Output of a DFT surrogate for possibly hypothetical materials (not calculations)

P41212 TeO2(101) covered by P21/c ZrO2(11-1); ML-r2SCAN+rVV10 with HSE06 band edges; valence offset (film less substrate) -0.5 eV
I41/amd TiO2(101) covered by Fm-3m KF(100); ML-r2SCAN+rVV10 with HSE06 band edges; valence offset (film less substrate) -1.1 eV
Pm-3m Ca3SnO(110) on Pnma CaSc2O4(101); ML-r2SCAN+rVV10 with HSE06 band edges; valence offset (film less substrate) 4.7 eV
F-43m GaN(110) covered by Ibam SiS2(100); ML-r2SCAN+rVV10 with HSE06 band edges; valence offset (film less substrate) -0.9 eV
P-1 HfZrO4(101) [baddeleyite (-101)] covered by P-3m1 La2O3(01-11); ML-r2SCAN+rVV10 with HSE06 band edges; valence offset (film less substrate) 0.3 eV
I41/amd NbBO4(110) covered by P63/mmc MoS2(0001); ML-r2SCAN+rVV10 with HSE06 band edges; valence offset (film less substrate) 3.5 eV
P3221 SiO2(01-11) covered by Pnnm FeP2(010); ML-r2SCAN+rVV10 with HSE06 band edges; valence offset (film less substrate) 2.9 eV
Fm-3m K2PdCl6(111) covered by Pnma GeSe(100); ML-r2SCAN+rVV10 with HSE06 band edges; valence offset (film less substrate) 1.6 eV
P42/nmc HfO2(101) on P-3c1 Mg4Nb2O9(0001); ML-r2SCAN+rVV10 with HSE06 band edges; valence offset (film less substrate) -0.7 eV
P42/nmc ZrO2(100) covered by P3121 GeO2(10-11); ML-r2SCAN+rVV10 with HSE06 band edges; valence offset (film less substrate) -0.8 eV
Pnma SrCaGe(001) covered by R-3 NaBiO3(0001); ML-r2SCAN+rVV10 with HSE06 band edges; valence offset (film less substrate) -3.3 eV
I-42d CuGaS2(110) covered by P-3m1 ZrSe2(0001); ML-r2SCAN+rVV10 with HSE06 band edges; valence offset (film less substrate) 0.1 eV
Pnma YScO3(001) covered by P-3m1 MgBr2(0001); ML-r2SCAN+rVV10 with HSE06 band edges; valence offset (film less substrate) -2.0 eV
Pm-3m CsHgF3(110) covered by Pmn21 AgCd2GaS4(100); ML-r2SCAN+rVV10 with HSE06 band edges; valence offset (film less substrate) 1.1 eV
Fm-3m BaSe(100) on Imma SiB3(010), fit 2; ML-r2SCAN+rVV10 with HSE06 band edges; valence offset (film less substrate) -0.6 eV
Fm-3m NaBr(110) on Pnma GeS(100), fit 3; ML-r2SCAN+rVV10 with HSE06 band edges; valence offset (film less substrate) -1.9 eV